formula & method & remark & conduction-band offset ΔE$_c$ (insulator minus the semiconductor) [eV] \\
\hline
a-Ge$_{0.7}$Hf$_{0.3}$O$_2$ deposited on 4H-SiC & ML-r²SCAN with hybrid band edges & a learned potential made the glass; this method failed a lab check & 0.4 \\
amorphous Al0.6Y0.4O1.5 on InGaAs2 & ML-r²SCAN with hybrid band edges & a learned potential made the glass; this method failed a lab check & 2.9 \\